The ML-estimated atomic volume of ErGa2ClO4 (room temperature) is 14.2 Å³.
The ML-estimated atomic volume of Sr9Co4Cu2O14 (room temperature) is 14.6 Å³.
The ML-estimated atomic volume of ClH7INO6 (room temperature) is 11.3 Å³.
The ML-estimated atomic volume of K2Cd3Ge2Se8 (room temperature) is 28 Å³.
The ML-estimated atomic volume of Eu0.92Mn0.08VO4 (room temperature) is 14.4 Å³.
The ML-estimated atomic volume of HoH2.89Ir0.01 (room temperature) is 9.4 Å³.
The ML-estimated atomic volume of Y3SbSe3 (room temperature) is 28 Å³.
The ML-estimated atomic volume of SrAlSnH (room temperature) is 23 Å³.